Estimated by a model fitted to DFT

monoclinic HfO2, Sr-P pair (Sr_{Hf}–P_{Hf}) / surrogate HSE06 (remark: shallow levels aren't counted) / transition level (1+/1−) above Ev 1.26 eV
HfSiO4 (I41/amd), Mo migration by the interstitial mechanism, zircon-type, charge +3 / ML-HSE06 / migration barrier 1.22 eV
GaN, interstitial Ni (Ni_{i}) diffusion, q = +1 / ML-predicted r²SCAN / migration barrier 0.88 eV
monoclinic ZrO2, O-N pair (O_{i}–N_{i}) / ML-estimated HSE06 / complex binding energy (N_{i}^{2+} + O_{i}^{0} → (N_{i}-O_{i})^{2+}, energy cost of separating the pair) 0.6 eV
MgO, Sr-Hf pair (Sr_{Mg}–Hf_{Mg}) / estimated HSE06 (remark: shallow levels aren't counted) / double donor level (2+/1+) above Ev 5.21 eV
α-Al2O3, Ta-Mg pair (Ta_{Al}–Mg_{Al}) / ML-estimated HSE06 (remark: shallow levels aren't counted) / donor level (1+/0) above Ev 5.12 eV
ZnO (P63mc), N migration by the vacancy mechanism, wurtzite, on O's site, paired with a vacancy of O, charge +3 / estimated HSE06 / migration barrier 1.49 eV
zinc-blende SiGe (F-43m), As on Si's site next to O on Ge's site, an ordered alloy / ML-predicted HSE06 / complex binding energy (As_{Si}^{1+} + O_{Ge}^{2-} → (As_{Si}-O_{Ge})^{1-}, energy cost of separating the pair) 1.66 eV